ML-r²SCAN gives tetragonal BeGa2Fe6Si4Mo10 (space group P4) a shear elastic modulus of 116 GPa.
ML-r²SCAN predicts that tetragonal Y3MgAl12 (space group P4/mmm) has a formation energy from the elements of -0.31 eV per atom.
ML-r2SCANh gives trigonal Sr3Ga3NbSi2O14 (space group P321) an ε(0) of 14.0.
ML-r2SCAN with HSE06 band edges predicts that a Ho antisite on the Ag site in orthorhombic Ag₃Ho₂CsTe₅ (space group #63) (under the most favorable growth conditions for the defect) (remark: further charges may be stable) has a ΔHf (EF = E_VBM + Eg/2) of 2.45 eV.
ML-r2SCANh predicts that orthorhombic BaTiAl2O6 (space group Cmcm) (remark: without LO-TO splitting) has a highest-frequency Γ mode without LO–TO splitting of 966 cm^-1.
ML-HSE predicts that the (1 1 0) facet of monoclinic Ca2Ti2O7(O2) (space group C2/c) (from the bulk band edges) has an ionization energy of 6.79 eV.
ML-r²SCAN predicts that the crystalline HfVN2–a-ZrO2 interface, with 2 O/nm² at the interface (remark: a learned potential made the glass; this method failed a lab check) has an EWF of 3.80 eV.
ML-r²SCAN gives the (010) surface of C22H18Cr2HgO10 (space group P-1) a specific surface energy of 0.06 J m-2.
ML-r2SCAN+rVV10 predicts that Pm-3m LaPb3(100) with a F-43m GaAs(100) overlayer (remark: this method failed a lab check) has a work of separation per unit area of 1.62 J m-2.
ML-r²SCAN gives a dilute Pt solute in Cr (space group Im-3m) an enthalpy of solution from the pure element of -0.20 eV.
ML-r2SCAN with HSE06's shift gives amorphous (Y2O3)0.578(Ga2O3)0.147(TiO2)0.276 (remark: a learned potential made the glass; this method failed a lab check) an estimated Tauc bandgap Eg of 4.62 eV.
ML-r2SCAN+rVV10 gives monoclinic C6H13CaNO9 (space group P2_1) a shear elastic modulus of 12.7 GPa.